{"compound": "In5GePd", "space_group": "#206", "method": "ML-r2SCAN, quasi-harmonic to first order", "mean linear thermal expansion coefficient at 300 K from r2SCAN [ppm/°C]": 17.6}
{"compound": "TaVSi4", "space_group": "#181", "method": "ML-DFT-r2SCAN", "mean linear CTE at 300 K [ppm/°C]": 7.9}
{"compound": "Ga9Pd6Ru5", "space_group": "#162", "method": "ML-DFT-r2SCAN", "mean linear CTE at 300 K [ppm/°C]": 11.1}
{"compound": "Ti3GaAgO8", "space_group": "#5", "method": "ML-r2SCAN, quasi-harmonic to first order", "mean linear thermal expansion coefficient at 300 K from r2SCAN [ppm/°C]": 7.2}
{"compound": "KFeSe2", "space_group": "#15", "method": "ML-r2SCAN, quasi-harmonic to first order", "mean linear thermal expansion coefficient at 300 K from r2SCAN [ppm/°C]": 24.6}
{"compound": "BeCN2", "space_group": "#34", "method": "ML-r2SCAN, quasi-harmonic to first order", "mean linear thermal expansion coefficient at 300 K from r2SCAN [ppm/°C]": 5.7}
{"compound": "Au8In2Ga", "space_group": "Immm", "method": "ML-r2SCAN, quasi-harmonic to first order", "mean linear thermal expansion coefficient at 300 K from r2SCAN [ppm/°C]": 19.1}
{"compound": "CaCu6Ga2", "space_group": "#123", "method": "ML-r2SCAN, quasi-harmonic to first order", "mean linear thermal expansion coefficient at 300 K from r2SCAN [ppm/°C]": 17.1}
{"compound": "Ce2Hf3Mg6Si9", "space_group": "#15", "method": "ML-DFT-r2SCAN", "mean linear CTE at 300 K [ppm/°C]": 11.3}
{"compound": "Lu3SiC", "space_group": "#221", "method": "ML-r2SCAN, quasi-harmonic to first order", "mean linear thermal expansion coefficient at 300 K from r2SCAN [ppm/°C]": 8.0}
{"compound": "Y5Rh4Pt", "space_group": "#123", "method": "ML-r2SCAN, quasi-harmonic to first order", "mean linear thermal expansion coefficient at 300 K from r2SCAN [ppm/°C]": 10.2}
{"compound": "TlLu11O17", "space_group": "P63/mmc", "method": "ML-r2SCAN, quasi-harmonic to first order", "mean linear thermal expansion coefficient at 300 K from r2SCAN [ppm/°C]": 7.4}
{"compound": "Fe2IrPd", "space_group": "#123", "method": "ML-r2SCAN, quasi-harmonic to first order", "mean linear thermal expansion coefficient at 300 K from r2SCAN [ppm/°C]": 10.4}
{"compound": "AgAlO2", "space_group": "#166", "method": "ML-r2SCAN, quasi-harmonic to first order", "mean linear thermal expansion coefficient at 300 K from r2SCAN [ppm/°C]": 7.2}
{"compound": "Ti14GaCu7W2Au7", "space_group": "#123", "method": "ML-r2SCAN, quasi-harmonic to first order", "mean linear thermal expansion coefficient at 300 K from r2SCAN [ppm/°C]": 10.6}
{"compound": "Mg8Pt2Sn", "space_group": "#12", "method": "ML-DFT-r2SCAN", "mean linear CTE at 300 K [ppm/°C]": 16.5}
{"compound": "Ca3Zn6Cr2N8", "space_group": "#119", "method": "ML-DFT-r2SCAN", "mean linear CTE at 300 K [ppm/°C]": 10.3}
{"compound": "Ti3Te2S2", "space_group": "#1", "method": "ML-DFT-r2SCAN", "mean linear CTE at 300 K [ppm/°C]": 12.6}
{"compound": "Nb3Pt", "space_group": "Pm-3n", "method": "ML-r2SCAN, quasi-harmonic to first order", "mean linear thermal expansion coefficient at 300 K from r2SCAN [ppm/°C]": 6.7}
{"compound": "Gd3CuO7", "space_group": "Cmc21", "method": "ML-DFT-r2SCAN", "mean linear CTE at 300 K [ppm/°C]": 7.7}
{"compound": "CrFeSi4As3Ru2", "space_group": "#2", "method": "ML-r2SCAN, quasi-harmonic to first order", "mean linear thermal expansion coefficient at 300 K from r2SCAN [ppm/°C]": 7.6}
{"compound": "Ba4SiN4", "space_group": "#2", "method": "ML-r2SCAN, quasi-harmonic to first order", "mean linear thermal expansion coefficient at 300 K from r2SCAN [ppm/°C]": 12.3}
{"compound": "Mn2Sb", "space_group": "#62", "method": "ML-DFT-r2SCAN", "mean linear CTE at 300 K [ppm/°C]": 20.7}
{"compound": "Nb3W3S2", "space_group": "#38", "method": "ML-DFT-r2SCAN", "mean linear CTE at 300 K [ppm/°C]": 6.8}